# Predictions of a model fitted to DFT for possibly hypothetical materials

At the ML-r²SCAN with HSE06's shift level, amorphous Lu₀.₈₅Al₀.₁₅O₁.₅ (remark: a learned potential made the glass; this method failed a lab check) shows a predicted Tauc band gap of 5.09 eV.